These calculated values have been blurred a little, so none is exact.

The table lists the approximate HSE06 with spin–orbit coupling valence band offset ΔEv (positive if lower in In₀.₃₇₅Al₀.₆₂₅As) for the AlSb₀.₁₈₇₅As₀.₈₁₂₅/Al₀.₆₂₅In₀.₃₇₅As heterojunction (substrate: InP(001)) as -0.02 eV.
The approximate r2SCAN+rVV10 with HSE06 band edges functional places the valence band offset ΔEv (positive if lower in AlGa₃N₄) for a trigonal SrSb₂O₆(10-12)/monoclinic AlGa₃N₄(010) [wurtzite (11-20)] heterostructure at about -2.98 eV.
If approximate HSE06 hybrid DFT is used for an aluminum atom occupying a silicon lattice site neighboring silicon on the hafnium site in hafnon (HfSiO₄) (remark: Al_Si–Si_Hf(+1) can rearrange into a lower defect; Al_Si–Si_Hf can rearrange into a lower defect; the host may rearrange around Al_Si–Si_Hf(+1)), the resulting transition level ε(+1/0) measured from the VBM is 1.08 eV.
The table lists the approximate r2SCAN meta-GGA work per unit area to separate the interface without relaxation for the W₃Be–a-ZrO₂ interface (remark: a learned potential made the glass) as about 3.30 J m-2.
System: a Σ9(221) copper grain boundary with carbon in interstice 1, oxygen substituted at the spacious site and sulfur substituted at the tight site; functional: approximate HSE06 (VASP, on a learned potential's structure, coarse mesh); segregation energy per point defect: about -0.82 eV.
In approximate HSE06 hybrid DFT, the partitioning energy (bulk In₀.₅Al₀.₅As minus bulk In₀.₅Ga₀.₅As) associated with Zn substituting for Al, Ga or In at the In₀.₅Al₀.₅As/In₀.₅Ga₀.₅As(001) interface (1.44×10¹⁴ per cm²) is 0.26 eV.
The entry for titanium-vacancy-assisted migration of titanium-site tungsten in Ti (P6₃/mmc, No. 194, hcp) records the approximate r2SCAN meta-GGA activation energy of diffusion as 3.05 eV.
Approximate HSE06 hybrid DFT energy at the top of the highest solute-atom jump for yttrium-vacancy-assisted migration of yttrium-site iron in Y₂O₃ (Ia-3, No. 206, bixbyite, q = -3, unpaired electrons: 5): about 2.4 eV.
The approximate r2SCAN meta-GGA functional places the partition energy ΔE (in Ge − in Si₀.₂₅Ge₀.₇₅) for the Cl interstitial at the interface between the Ge layer and the underlying Si₀.₂₅Ge₀.₇₅(001) (1.59×10¹⁴ per cm²) (remark: another sort of site lies lower; the alloy is an ordered stand-in) at about 0.21 eV.
If you need the conduction band offset ΔEc (positive if lower in RuAl₂) for a cubic GaAs(111)B/orthorhombic RuAl₂(001) heterostructure, approximate r2SCAN+rVV10 with HSE06 band edges gives about -0.14 eV.
